Machine-learning estimates, not calculations

Within ML-estimated r2SCAN+rVV10, cubic MgPd (111) deposited on L12 VRh3 (110) is found to have a work of interfacial separation of 3.84 J m-2.